Machine-learning estimates, not calculations

tetragonal WSi2(110) on an orthorhombic ZnGeN2(010) substrate | estimated r2SCAN+rVV10 (remark: this method failed a lab check: work of separation) | work of separation: 2.37 J/m2
orthorhombic CuTe(001) on a cubic ZrW2(110) substrate | estimated r2SCAN+rVV10 | work of separation: 2.42 J/m2
tetragonal TiGa3(101) on a cubic TiRe(100) substrate | estimated r2SCAN+rVV10 | work of separation: 4.89 J/m2
orthorhombic V3B4(001) on a cubic ScAl3(111) substrate | estimated r2SCAN+rVV10 | work of separation: 3.82 J/m2
tetragonal Ta2Si(211) on a cubic SmRh(110) substrate | estimated r2SCAN+rVV10 | work of separation: 3.23 J/m2
cubic MgCu2(110) on a cubic Co2MnAl(110) substrate | estimated r2SCAN+rVV10 | work of separation: 3.19 J/m2
cubic NaI(110) on a rhombohedral TiNb3O6(10-11) substrate | estimated r2SCAN+rVV10 | work of separation: 0.46 J/m2
cubic Si(100) on a tetragonal AgIn5Se8(001) substrate | estimated r2SCAN+rVV10 | work of separation: 1.06 J/m2
hexagonal TaSi2(0001) on a tetragonal YB4(100) substrate | estimated r2SCAN+rVV10 | work of separation: 2.95 J/m2
cubic Na(111) on a cubic NbO(100) substrate | estimated r2SCAN+rVV10 | work of separation: 1.23 J/m2
Pb(111)/Si-terminated La2SiO5(010) | estimated r2SCAN+rVV10 (remark: this method failed a lab check: a work of adhesion's change between two substrates) | work of separation: 0.44 J/m2
Ga(010)/BaF2(110) | estimated r2SCAN+rVV10 (remark: this method failed a lab check: a work of adhesion's change between two substrates) | work of separation: 0.4 J/m2
hexagonal Sr(10-11) on a cubic ThRh3(100) substrate | estimated r2SCAN+rVV10 | work of separation: 2.82 J/m2
cubic LaTe(100) on a cubic ThRh3(100) substrate | estimated r2SCAN+rVV10 | work of separation: 3 J/m2
cubic TbZn(110) on a trigonal AlAsO4(01-12) substrate | estimated r2SCAN+rVV10 (remark: this method failed a lab check: work of separation) | work of separation: 2.56 J/m2
hexagonal Y5Ge3(10-10) on a hexagonal WSe2(0001) substrate | estimated r2SCAN+rVV10 (remark: this method failed a lab check: work of separation) | work of separation: 1.16 J/m2
AgMg(110)/BaO(001) | estimated r2SCAN+rVV10 (remark: this method failed a lab check: a work of adhesion's change between two substrates) | work of separation: 0.84 J/m2
Ru(0001)/CaWO4(112) | estimated r2SCAN+rVV10 (remark: this method failed a lab check: a work of adhesion's change between two substrates) | work of separation: 0.94 J/m2
cubic SmRh(111) on an orthorhombic Gd3NbO7(111) substrate | estimated r2SCAN+rVV10 (remark: this method failed a lab check: work of separation) | work of separation: 1.91 J/m2
Im-3m Nb(111) on Pm-3m Ba3SnO(100) | estimated r2SCAN+rVV10 | work of separation: 2.03 J/m2
Pt(001) on VC(001) (rock salt structure) | estimated r2SCAN+rVV10 (remark: this method has passed no lab check, and failed one on pairs that react) | work of separation: 3.25 J/m2
cubic NiMnSb(110) on a hexagonal Cr2AlC(0001) substrate | estimated r2SCAN+rVV10 | work of separation: 3.78 J/m2
cubic Ir(100) on a cubic LiAlSi(110) substrate | estimated r2SCAN+rVV10 (remark: this method failed a lab check: work of separation) | work of separation: 4.92 J/m2
hexagonal Hf3Al3C5(0001) on a tetragonal Nb5Si3(101) substrate | estimated r2SCAN+rVV10 | work of separation: 3.04 J/m2